Li2SrTiO4 (P3121), at 300 K by ML-DFT (r2SCAN) => lattice contribution to thermal conductivity in the isotopically pure limit 3.13 W m⁻¹ K⁻¹
C14H13BrN2O2S (P-1), at 300 K by ML-r2SCAN+rVV10 => lattice contribution to thermal conductivity in the isotopically pure limit 1.46 W m⁻¹ K⁻¹
monoclinic GeNa2O4 (C2/m, No. 12), at 300 K by ML-r2SCAN+rVV10 => lattice contribution to thermal conductivity in the isotopically pure limit 3.6 W m⁻¹ K⁻¹
monoclinic rubidium zinc bromide (P21/c, No. 14) by ML-r2SCAN+rVV10 => lattice contribution to the thermal conductivity at room temperature (directional average, single isotope per element, r2SCAN + BTE) 0.304 W m⁻¹ K⁻¹
orthorhombic BMgO4Y (Pnma, No. 62), temperature: 300 by ML-DFT (r2SCAN) => lattice contribution to the thermal conductivity at room temperature (directional average, single isotope per element, r2SCAN + BTE) 4.0 W m⁻¹ K⁻¹
LiPuClF4 (C2/m), at 300 K by ML-DFT (r2SCAN) => lattice contribution to thermal conductivity in the isotopically pure limit 2.11 W m⁻¹ K⁻¹
orthorhombic NO5Pu (Imm2, No. 44), temperature: 300 by ML-DFT (r2SCAN) => lattice contribution to the thermal conductivity at room temperature (directional average, single isotope per element, r2SCAN + BTE) 1.95 W m⁻¹ K⁻¹
triclinic O12Sc6Te (P-1, No. 2) by ML-DFT (r2SCAN) => lattice contribution to the thermal conductivity at room temperature (directional average, single isotope per element, r2SCAN + BTE) 6.0 W m⁻¹ K⁻¹
Ba4PdTi3O12 (I4mm) by ML-DFT (r2SCAN) => lattice contribution to the thermal conductivity at room temperature (directional average, single isotope per element, r2SCAN + BTE) 3.9 W m⁻¹ K⁻¹
monoclinic Cl3I3IrSc (C2, No. 5), at 300 K by ML-r2SCAN+rVV10 => lattice contribution to thermal conductivity in the isotopically pure limit 1.70 W m⁻¹ K⁻¹
monoclinic Au3InO6 (C2/m, No. 12), at 300 K by ML-r2SCAN+U => lattice contribution to thermal conductivity in the isotopically pure limit 16.6 W m⁻¹ K⁻¹
cubic ordered Si1.5Ge1.5N4 (P-43m, No. 215) by ML-DFT (r2SCAN) => lattice contribution to the thermal conductivity at room temperature (directional average, single isotope per element, r2SCAN + BTE) 93 W m⁻¹ K⁻¹
orthorhombic Cs2PdSe2 (Immm, No. 71), at 300 K by ML-DFT (r2SCAN) => lattice contribution to thermal conductivity in the isotopically pure limit 1.88 W m⁻¹ K⁻¹
monoclinic Ca5SrTe6 (C2/m, No. 12), at 300 K by ML-r2SCAN+rVV10 => lattice contribution to thermal conductivity in the isotopically pure limit 7.2 W m⁻¹ K⁻¹
triclinic Ga4Ge3Mg8Sb4Si (P1, No. 1) by ML-DFT (r2SCAN) => lattice contribution to the thermal conductivity at room temperature (directional average, single isotope per element, r2SCAN + BTE) 1.90 W m⁻¹ K⁻¹
ZnAl2SiP4 (I-4), temperature: 300 by ML-r2SCAN+rVV10 => lattice contribution to the thermal conductivity at room temperature (directional average, single isotope per element, r2SCAN + BTE) 36 W m⁻¹ K⁻¹
trigonal AgGaO8Se2 (P-3, No. 147), temperature: 300 by ML-DFT (r2SCAN) => lattice contribution to the thermal conductivity at room temperature (directional average, single isotope per element, r2SCAN + BTE) 1.10 W m⁻¹ K⁻¹
TaTi3VO10 (R-3m), at 300 K by ML-r2SCAN+U+rVV10 => lattice contribution to thermal conductivity in the isotopically pure limit 5.5 W m⁻¹ K⁻¹
monoclinic Bi3KO18Rb2Sr6 (P21/c, No. 14), at 300 K by ML-DFT (r2SCAN) => lattice contribution to thermal conductivity in the isotopically pure limit 1.26 W m⁻¹ K⁻¹
trigonal Bi4K6Li3Na3 (P321, No. 150) by ML-r2SCAN+rVV10 => lattice contribution to the thermal conductivity at room temperature (directional average, single isotope per element, r2SCAN + BTE) 0.64 W m⁻¹ K⁻¹
monoclinic Mg2Mn3O8 (C2/m, No. 12), at 300 K by ML-r2SCAN+U => lattice contribution to thermal conductivity in the isotopically pure limit 18.8 W m⁻¹ K⁻¹
monoclinic Be8MgP6 (P2/m, No. 10) by ML-r2SCAN+rVV10 => lattice contribution to the thermal conductivity at room temperature (directional average, single isotope per element, r2SCAN + BTE) 8.2 W m⁻¹ K⁻¹
triclinic La4O18PtSi5 (P1, No. 1), at 300 K by ML-DFT (r2SCAN) => lattice contribution to thermal conductivity in the isotopically pure limit 1.70 W m⁻¹ K⁻¹
NaYMgSO6 (P21), at 300 K by ML-DFT (r2SCAN) => lattice contribution to thermal conductivity in the isotopically pure limit 4.2 W m⁻¹ K⁻¹